Sm5Ag11In4 in I4/m, indium–samarium anti-site defect pair, charge: 0 | ML-r2SCAN | total energy change on exchanging the positions of two nearby atoms 1.11 eV
C$_{3}$Ga$_{5}$N in P6$_{3}$mc, hexagonal, (C_N + N_C) defect complex, charge: 0 | ML-r2SCAN | total energy change on exchanging the positions of two nearby atoms -0.59 eV
CuRu2S4 in Fd-3m, Cu and Ru on each other's sites, charge: 0 | ML-r2SCAN | total energy change on exchanging the positions of two nearby atoms 1.63 eV
CrLi$_{2}$O$_{10}$Si$_{4}$ in P-1, triclinic, (Li_Si + Si_Li) defect complex, charge: 0 | ML-r2SCAN | total energy change on exchanging the positions of two nearby atoms 2.17 eV
Mg$_{2}$NbO$_{7}$V in Cc, monoclinic, interchange of one V atom and one Mg atom, charge: 0 | ML-r2SCAN | total energy change on exchanging the positions of two nearby atoms 1.95 eV
CoMn$_{2}$S$_{8}$Ti$_{2}$ in C2/m, monoclinic, (Co_Mn + Mn_Co) defect complex, charge: 0 | ML-r2SCAN+rVV10 | total energy change on exchanging the positions of two nearby atoms 0.13 eV
RuAlSb in P4/m, Sb and Ru on each other's sites, charge: 0 | ML-r2SCAN | total energy change on exchanging the positions of two nearby atoms 3.26 eV
As$_{3}$Na$_{5}$Si in P2$_{1}$/c, monoclinic, (Na_As + As_Na) defect complex, charge: 0 | ML-r2SCAN | total energy change on exchanging the positions of two nearby atoms 2.43 eV